## amorphous Fe₅₆Co₂₆B₁₈
ML-r2SCAN results
remark: a learned potential made the glass
mean bond length: 2.469 Å

## TlNiFeO₄ (space group P2/m)
ML-r2SCAN+U results
Young's modulus: 142 GPa